According to ML-HSE06, C6H17GeN3Se3 (P-1) has a predicted energy band gap of 3.02 eV.
According to ML-r2SCAN, the Ta₅Sb₄–Ge(100) interface has an interface energy E_int of 1.01 J m⁻².